Surrogate-model predictions

{"compound": "diamond-cubic Ge", "space_group": "Fd-3m", "system": "interstitial Be next to interstitial O", "method": "surrogate HSE06", "complex binding energy for Be(i)× + O(i)× ⇌ (Be(i)–O(i))× (energy released on pairing) [eV]": 0.67}
{"compound": "cubic BN", "system": "Sc–Fe complex (Sc(B)–Fe(B))", "method": "ML-predicted HSE06", "complex binding energy for Fe(B)• + Sc(B)× ⇌ (Fe(B)–Sc(B))• (energy released on pairing) [eV]": 0.46}
{"compound": "monoclinic HfO2", "system": "Nb–Br complex (Nb(Hf)–Br(O))", "method": "ML-estimated HSE06", "complex binding energy for Br(O)• + Nb(Hf)′ ⇌ (Br(O)–Nb(Hf))× (energy released on pairing) [eV]": 0.8}
{"compound": "GaAs", "system": "Sn–F complex (Sn(Ga)–F(As))", "method": "ML-estimated HSE06", "complex binding energy for EF at midgap (energy released on pairing) [eV]": 0.65}
{"compound": "monoclinic ZrO2", "system": "Zn–Y complex (Zn(Zr)–Y(Zr))", "method": "estimated HSE06", "complex binding energy for Y(Zr)′ + Zn(Zr)′′ ⇌ (Y(Zr)–Zn(Zr))′′′ (energy released on pairing) [eV]": -0.2}
{"compound": "ZnSe", "system": "Te–Mg complex (Te(Se)–Mg(Zn))", "method": "ML-HSE06", "complex binding energy for Mg(Zn)× + Te(Se)•• ⇌ (Mg(Zn)–Te(Se))•• (energy released on pairing) [eV]": 0.16}
{"compound": "ZnO", "system": "In–Be complex (In(Zn)–Be(Zn))", "method": "ML-estimated HSE06", "complex binding energy for neutral defects (energy released on pairing) [eV]": 0.09}
{"compound": "zinc blende SiGe", "space_group": "F-43m", "system": "Y–N complex (Y(Ge)–N(Ge)), compositionally ordered alloy", "method": "surrogate HSE06", "complex binding energy for neutral defects (energy released on pairing) [eV]": 1.33}
{"compound": "HfZrO4", "space_group": "Pc", "system": "vacancy–Al complex (V(Hf)–Al(Hf)), compositionally ordered alloy", "method": "surrogate HSE06", "complex binding energy for neutral defects (energy released on pairing) [eV]": 1.15}
{"compound": "low quartz (SiO2)", "system": "complex formed by a vanadium interstitial defect and As on the Si site", "method": "estimated HSE06", "complex binding energy for neutral defects (energy released on pairing) [eV]": 3.76}
{"compound": "GaN", "system": "Hf–Ba complex (Hf(Ga)–Ba(Ga))", "method": "estimated HSE06", "complex binding energy for Ba(Ga)× + Hf(Ga)• ⇌ (Ba(Ga)–Hf(Ga))• (energy released on pairing) [eV]": 0.28}
{"compound": "InP", "system": "C–Ba complex (C(i)–Ba(In))", "method": "ML-predicted HSE06", "complex binding energy for Ba(In)′ + C(i)•• ⇌ (Ba(In)–C(i))• (energy released on pairing) [eV]": 1.25}